Properties predicted by machine learning for materials that may not exist.

Ga2IrPtSbSr [P-6m2] by ML-r²SCAN => free-carrier plasma frequency 4.80 eV
MgGa2S4 [R-3m], neutral Ga vacancy, Ga-rich by ML-r²SCAN+rVV10 => E_form 3.72 eV
a-Sc0.8Mg0.2O1.4 in contact with GaN by ML-r²SCAN with hybrid band edges (remark: a learned potential made the glass; this method failed a lab check) => conduction band offset (Sc0.8Mg0.2O1.4 relative to GaN) 1.70 eV
P-6m2 MoP(10-11) on P63mc BeO(10-10) by ML-r²SCAN+rVV10 with HSE06 band edges (remark: this method failed a lab check) => n-type barrier height 5.10 eV